formula, symmetry, system, method, remark, result
Ba2ZnN2, I4/mmm, "N_i, under the most favorable growth conditions for the defect", ML-r2SCAN with HSE06 band edges, further charges may be stable, midgap formation energy 2.11 eV
nordenskiöldine (CaSn(BO3)2), -, "Y_Ca, under the most favorable growth conditions for the defect", ML-r2SCAN with HSE06 band edges, further charges may be stable, midgap formation energy -0.22 eV
CuFeO2, P63/mmc, "Co_Cu, under the most favorable growth conditions for the defect", ML-r2SCAN with HSE06 band edges, further charges may be stable, midgap formation energy 1.18 eV
Hf3TiTe4Se4, P1, "Br_Te, under the most favorable growth conditions for the defect", ML-r2SCAN with HSE06 band edges, further charges may be stable, midgap formation energy 0.07 eV
BPH, P3m1, Ga_P, "an ML model of the study of a defect (r2SCAN+rVV10, against HSE06's band edges)", further charges may be stable, defect formation enthalpy at mid-gap EF under the growth conditions most favourable to the defect 1.79 eV
MgCdTe2, P-4m2, Sb on Te's site, "an ML model of the study of a defect (r2SCAN+rVV10, against HSE06's band edges, with one trapped carrier's self-interaction removed)", further charges may be stable, defect formation enthalpy at mid-gap EF under the growth conditions most favourable to the defect 0.90 eV
CsAgB4P2O12, P-3m1, "Vac_O, under the most favorable growth conditions for the defect", ML-r2SCAN with HSE06 band edges, further charges may be stable, midgap formation energy 3.21 eV
TiSnO4, Cmmm, Al_Ti, "an ML model of the study of a defect (r2SCAN, against HSE06's band edges)", further charges may be stable, defect formation enthalpy at mid-gap EF under the growth conditions most favourable to the defect 0.57 eV
TlAg7Ga8O16, P1, "Vac_Tl, under the most favorable growth conditions for the defect", ML-r2SCAN with HSE06 band edges, further charges may be stable, midgap formation energy 1.06 eV
Na2BiPuSe4, P2/m, Pu_Se, "an ML model of the study of a defect (r2SCAN+rVV10, against HSE06's band edges)", further charges may be stable, defect formation enthalpy at mid-gap EF under the growth conditions most favourable to the defect 3.32 eV
Sb2Te3, R-3m, "Vac_Sb, under the most favorable growth conditions for the defect", ML-r2SCAN+rVV10 with HSE06 band edges, further charges may be stable, midgap formation energy -0.24 eV
KErO2, R-3m, "N on O's site, in the growth that favours it most", ML-r2SCAN with HSE06 band edges, further charges may be stable, midgap formation energy 1.83 eV
HgRh2Se4, Fd-3m, "Ni_i, under the most favorable growth conditions for the defect", ML-r2SCAN with HSE06 band edges, further charges may be stable, midgap formation energy 1.23 eV
HgBeTe2, I-42d, "Br on Te's site, in the growth that favours it most", ML-r2SCAN+rVV10 with HSE06 band edges, further charges may be stable, midgap formation energy 1.01 eV
RbBiS2, R-3m, "Rb on Bi's site, in the growth that favours it most", ML-r2SCAN+rVV10 with HSE06 band edges, further charges may be stable, midgap formation energy 1.09 eV
ZnAl2S4, Fd-3m, "Mg on Al's site, in the growth that favours it most", ML-r2SCAN with HSE06 band edges, further charges may be stable, midgap formation energy 0.18 eV
MgHg3Se4, P-43m, "F_Se, under the most favorable growth conditions for the defect", ML-r2SCAN+rVV10 with HSE06 band edges, further charges may be stable, midgap formation energy 1.26 eV
CsAs2Se3, Pnma, "H_i, under the most favorable growth conditions for the defect", ML-r2SCAN+rVV10 with HSE06 band edges, further charges may be stable, midgap formation energy 1.33 eV
AlCrV2O6, R3, "Mg_i, under the most favorable growth conditions for the defect", ML-r2SCAN with HSE06 band edges, further charges may be stable, midgap formation energy 2.65 eV
AlP, F-43m, Ir_Al, "an ML model of the study of a defect (r2SCAN, against HSE06's band edges)", further charges may be stable, defect formation enthalpy at mid-gap EF under the growth conditions most favourable to the defect 2.83 eV
AcLaTa2O8, Pm, interstitial Ca, "an ML model of the study of a defect (r2SCAN, against HSE06's band edges, with one trapped carrier's self-interaction removed)", further charges may be stable, defect formation enthalpy at mid-gap EF under the growth conditions most favourable to the defect -0.52 eV
Li8N2Po, I41md, "N_Po, under the most favorable growth conditions for the defect", ML-r2SCAN with HSE06 band edges, further charges may be stable, midgap formation energy 1.81 eV
SnGeTe2, Pm, Al_Sn, "an ML model of the study of a defect (r2SCAN+rVV10, against HSE06's band edges)", further charges may be stable, defect formation enthalpy at mid-gap EF under the growth conditions most favourable to the defect 0.80 eV
BaCoSbO5, C2/c, "Co on Ba's site, in the growth that favours it most", ML-r2SCAN with HSE06 band edges, further charges may be stable, midgap formation energy 1.76 eV
DyBi2O4I, P4/mmm, "Y on Dy's site, in the growth that favours it most", ML-r2SCAN with HSE06 band edges, further charges may be stable, midgap formation energy -0.06 eV
RbCu2VS4, Ama2, "Mo_V, under the most favorable growth conditions for the defect", ML-r2SCAN with HSE06 band edges, further charges may be stable, midgap formation energy 0.16 eV
CaSO4, Cmcm, "Cl_O, under the most favorable growth conditions for the defect", ML-r2SCAN with HSE06 band edges, further charges may be stable, midgap formation energy 2.48 eV
Zn4OF6, P42/nmc, "Cl_O, under the most favorable growth conditions for the defect", ML-r2SCAN with HSE06 band edges, further charges may be stable, midgap formation energy 0.40 eV
CdZnTe2, P3m1, "N_Te, under the most favorable growth conditions for the defect", ML-r2SCAN+rVV10 with HSE06 band edges, further charges may be stable, midgap formation energy 2.05 eV
Be31ZnC16, I-43m, H_i, "an ML model of the study of a defect (r2SCAN, against HSE06's band edges)", further charges may be stable, defect formation enthalpy at mid-gap EF under the growth conditions most favourable to the defect 2.88 eV
MgSiO3, C2/c, "Mg_Si, under the most favorable growth conditions for the defect", ML-r2SCAN with HSE06 band edges, further charges may be stable, midgap formation energy 1.95 eV
Ba2ZnAs2, Cmc21, "Zn_Ba, under the most favorable growth conditions for the defect", ML-r2SCAN+rVV10 with HSE06 band edges, further charges may be stable, midgap formation energy 1.52 eV